Learned estimates of DFT results for materials that may not exist (not simulated directly)

[ML-r2SCAN+rVV10] Ge4S30Sn6Zr5 [P-31m]: estimated E_gap = 1.01 eV
[ML-r2SCAN] AgGdMo2O10Sc [P-1]: ε_inf = 5.14
[ML-r2SCAN+rVV10] amorphous As67B17Li8Al8 oxide (remark: a learned potential made the glass): per-atom formation energy = -1.83 eV per atom
[ML-r2SCAN] Gd2Ni2Pb [Cmmm]: Drude plasma frequency = 4.10 eV
[ML-r2SCAN] TiSi contact on N-terminated diamond(001): specific interfacial energy = 1.85 J m-2
[ML-r2SCAN with HSE06's shift] amorphous Ti0.4Ga0.26Te0.34 (remark: a learned potential made the glass; this method failed a lab check): estimated band gap energy by the Tauc method = 1.82 eV
[ML-r2SCAN] Ba2GaSr [Cmcm]: ΔEf = -0.23 eV per atom
[ML-HSE06] Cd2STe [I-42d]: ε_inf = 6.25